| formula | symmetry | system | method | remark | result |
|---|---|---|---|---|---|
| AgMg(110) on HfSi(111) (FeB structure) | - | - | ML-r2SCAN+rVV10 | this method failed a lab check | work of separation 2.07 J/m² |
| Sm2O2S(01-11) (P-3m1) with a MgAg(110) (Pm-3m) overlayer | - | - | ML-r2SCAN+rVV10 | this method failed a lab check | work of separation 0.82 J/m² |
| monoclinic Mg3NiGa3 | #12 | (001) slab | ML-RPBE | - | adsorption energy of S by RPBE -1.42 eV |
| amorphous B0.83Mg0.11Zr0.06O1.475 | - | - | ML-r2SCAN with HSE06's shift | a learned potential made the glass; this method failed a lab check | estimated Tauc gap 6.29 eV |
| orthorhombic Co2Sn | #62 | (013) slab | ML-r2SCAN meta-GGA | - | surface energy 1.07 J/m2 |
| La4BiSb3As5 | I-4m2 | - | ML-r2SCAN+rVV10 | - | shear modulus 37.1 GPa |
| Co22Fe51Nb7Ta20 glass | - | - | ML-r2SCAN meta-GGA | a learned potential made the glass; the modulus is about 15% above a fully relaxed glass's | Young's modulus 152 GPa |
| monoclinic RbGaP4O12 | #12 | - | ML-HSE06 hybrid DFT | - | electronic permittivity 2.37 |